Estimated by a model fitted to DFT

Calculations on the 0 state of interstitial Mg in monoclinic HfO2 with surrogate r2SCAN yield a migration energy of 2.35 eV.
With estimated HSE06, we obtain for the +2 state of mobile interstitial Cu in MgO [Fm-3m] (rock-salt) a diffusion barrier of 0.64 eV.